Neural-network predictions for real and hypothetical materials (not calculations).

ML-DFT (r2SCAN) gives CrNiC [C2/m] a predicted energy gap of 0.0 eV.